Predictions of a model fitted to DFT for real and hypothetical materials (not calculations):

Formula	Symmetry	System	Theory	Formation energy [eV]
Hf₃Co₃N	Fd-3m, #227	neutral N vacancy (V_N), N-rich growth conditions	ML-r2SCAN meta-GGA	3.8
MgZrN₂	R32, #155	neutral N vacancy (V_N), N-rich growth conditions	ML-r2SCAN meta-GGA	3.6
Ca2NiRh	R3m	neutral Ca vacancy, Ca-rich	ML-r2SCAN meta-GGA	2.4
Na₂PrIO₆	P2₁/c, #14	neutral I vacancy (V_I), I-rich growth conditions	ML-r2SCAN meta-GGA	9.2
FeRh₅Ir₂	I4/mmm, #139	neutral Rh vacancy (V_Rh), Rh-rich growth conditions	ML-r2SCAN meta-GGA	2.0
W₆AlGe	P-4m2, #115	neutral W vacancy (V_W), W-rich growth conditions	ML-r2SCAN meta-GGA	1.9
Fe2PdS4	C2/c	neutral Pd vacancy, Pd-rich	ML-r²SCAN+rVV10	1.6
Nb₂N	P-3m1, #164	neutral N vacancy (V_N), N-rich growth conditions	ML-r2SCAN meta-GGA	3.2
Pr₃Al₂Si₂	Immm, #71	neutral Si vacancy (V_Si), Si-rich growth conditions	ML-r2SCAN meta-GGA	2.7
Hf3Zn3Cu3AsP4	R-3m	neutral P vacancy, P-rich	ML-r2SCAN meta-GGA	2.8
Ca₃Ni₂Bi₂	Cmmm, #65	neutral Bi vacancy (V_Bi), Bi-rich growth conditions	ML-r²SCAN+rVV10	2.1
Cs₂SnTe₄	P-1, #2	neutral Te vacancy (V_Te), Te-rich growth conditions	ML-r2SCAN meta-GGA	0.6
Ca₂PtSi₃	P6/mmm, #191	neutral Ca vacancy (V_Ca), Ca-rich growth conditions	ML-r2SCAN meta-GGA	3.8
ThTaInPd	R32	neutral In vacancy, In-rich	ML-r2SCAN meta-GGA	2.6
Ba2Rh5B4	Fmmm	neutral Ba vacancy, Ba-rich	ML-r2SCAN meta-GGA	2.3
MnAlSn	P4/nmm, #129	neutral Sn vacancy (V_Sn), Sn-rich growth conditions	ML-r2SCAN meta-GGA	1.5